Si14H14BrNO3 (P-1) by ML-r2SCAN+rVV10 → electron effective mass 2.8 m0
samarium chromate(V) (P312) by ML-r²SCAN → electron effective mass 4.5 m0
SrMnSeS (I-42d) by ML-r²SCAN → electron effective mass 1.11 m0
Na5MnO4 (sodium manganese oxide) (Pmn21) by ML-r2SCAN+U → electron effective mass 9.2 m0
C12H17N3O2S (Pc) by ML-r2SCAN+rVV10 → electron effective mass 6.3 m0
Pb2SF2 (I4/mmm) by ML-r2SCAN+rVV10 → electron effective mass 0.33 m0
C12H18MgI5O3S (Pmn21) by ML-r2SCAN+rVV10 → electron effective mass 6.6 m0
Co(SO4)2 (C2/m) by ML-r2SCAN+U → electron effective mass 13.3 m0
FeAlCr2O6 (iron aluminum chromium oxide) (R3) by ML-r2SCAN+U → electron effective mass 13.9 m0
ZnSbAsO6 (P-31c) by ML-r²SCAN → electron effective mass 0.273 m0
Mn2GaCr3S8 (manganese gallium chromium sulfide) (R-3m) by ML-r²SCAN → electron effective mass 0.63 m0
Ag3ScO6 (silver scandium oxide) (Cmmm) by ML-r²SCAN → electron effective mass 1.80 m0